ML estimates for possibly hypothetical materials (not simulated directly):

At the ML-r2SCAN+rVV10 with HSE06 band edges level, Fd-3m YRh2(100) on P63/mmc InSe(0001) (remark: this method failed a lab check) shows an n-SBH of 0.63 eV.
According to ML-r2SCAN+rVV10 with HSE06 band edges, a film of NbRh3(111) [Pm-3m] on Tb2O2Te(102) [I4/mmm] (remark: this method failed a lab check; 4f levels left out) has an n-SBH of 0.69 eV.
According to ML-r2SCAN+rVV10 with HSE06 band edges, a film of ZrMo2(111) [Fd-3m] on InGaP2(001) [P-4m2] [zincblende (100)] (remark: this method failed a lab check) has an n-SBH of 0.87 eV.
At the ML-r2SCAN+rVV10 with HSE06 band edges level, a film of RuO2(100) [P4_2/mnm] on HfGeTe4(010) [Cmc2_1] (remark: this method failed a lab check) shows an n-SBH of 0.66 eV.
At the ML-r2SCAN+rVV10 with HSE06 band edges level, a film of Al(100) [Fm-3m] on LaTaO4(011) [P2_1/c] (remark: this method failed a lab check) shows an n-SBH of 0.60 eV.
According to ML-r2SCAN+rVV10 with HSE06 band edges, a film of MoP(10-10) [P-6m2] on BeO(11-20) [P6_3mc] (remark: this method failed a lab check) has an n-SBH of 5.41 eV.
At the ML-r2SCAN+rVV10 with HSE06 band edges level, a film of Hf(10-11) [P6_3/mmc] on ZnPtF6(01-12) [R-3] (remark: this method failed a lab check) shows an n-SBH of 0.96 eV.
According to ML-r2SCAN+rVV10 with HSE06 band edges, a film of Al(111) [Fm-3m] on LiCoO2(10-14) [R-3m] (remark: this method failed a lab check) has an n-SBH of 1.41 eV.
At the ML-r2SCAN+rVV10 with HSE06 band edges level, a film of ScB2(10-11) [P6/mmm] on HgCdTe2(100) [P-4m2] [zincblende (110)] (remark: this method failed a lab check) shows an n-SBH of -0.43 eV.
According to ML-r2SCAN+rVV10 with HSE06 band edges, a film of Pd5B2(201) [C2/c] on InN(10-10) [P6_3mc] (remark: this method failed a lab check) has an n-SBH of -0.59 eV.
At the ML-r2SCAN+rVV10 with HSE06 band edges level, P63/mmc Be(0001) on Pm-3m RbAu(110) (remark: this method failed a lab check) shows an n-SBH of 0.04 eV.
According to ML-r2SCAN+rVV10 with HSE06 band edges, a film of Li(100) [Im-3m] on InSb(111)A [F-43m] (remark: this method failed a lab check) has an n-SBH of -0.27 eV.
According to ML-r2SCAN+rVV10 with HSE06 band edges, Cmcm SrSn(010) on R-3c BiF3(0001) (remark: this method failed a lab check) has an n-SBH of 0.61 eV.
According to ML-r2SCAN+rVV10 with HSE06 band edges, a film of Hf5Te4(100) [I4/m] on Pr2O2S(0001) [P-3m1] (remark: this method failed a lab check; 4f levels left out) has an n-SBH of 0.61 eV.
According to ML-r2SCAN+rVV10 with HSE06 band edges, a film of HoHg(100) [Pm-3m] on GaP(110) [F-43m] (remark: this method failed a lab check; 4f levels left out) has an n-SBH of 1.16 eV.
According to ML-r2SCAN+rVV10 with HSE06 band edges, a film of Hf(0001) [P6_3/mmc] on GaN(0001)A [P6_3mc], coincidence cell 2 (remark: this method failed a lab check) has an n-SBH of 1.30 eV.
According to ML-r2SCAN+rVV10 with HSE06 band edges, a film of TaB2(10-12) [P6/mmm] on BiI3(0001) [R-3] (remark: this method failed a lab check) has an n-SBH of -0.14 eV.
According to ML-r2SCAN+rVV10 with HSE06 band edges, a film of NbSi2(10-10) [P6_222] on Ba3MgNb2O9(11-20) [P-3m1] (remark: this method failed a lab check) has an n-SBH of 0.24 eV.
At the ML-r2SCAN+rVV10 with HSE06 band edges level, a film of LaCd(110) [Pm-3m] on SrTiO3(100) [Pm-3m], coincidence cell 3 (remark: this method failed a lab check) shows an n-SBH of 0.09 eV.
At the ML-r2SCAN+rVV10 with HSE06 band edges level, Pm-3m LuPd(110) on Fd-3m C(100) (remark: this method failed a lab check) shows an n-SBH of 4.37 eV.
According to ML-r2SCAN+rVV10 with HSE06 band edges, a film of PtSn2(111) [Fm-3m] on Nb2O5(100) [C2/c] (remark: this method failed a lab check) has an n-SBH of 0.18 eV.
At the ML-r2SCAN+rVV10 with HSE06 band edges level, P4/mmm MnPt(110) on F-43m CdS(111)A (remark: this method failed a lab check) shows an n-SBH of 0.40 eV.
At the ML-r2SCAN+rVV10 with HSE06 band edges level, a film of Ag(100) [Fm-3m] on Th3P4(100) [I-43d] (remark: this method failed a lab check) shows an n-SBH of -0.17 eV.
According to ML-r2SCAN+rVV10 with HSE06 band edges, a film of HfB2(0001) [P6/mmm] on SiO2(101) [P4_12_12] (remark: this method failed a lab check) has an n-SBH of 2.49 eV.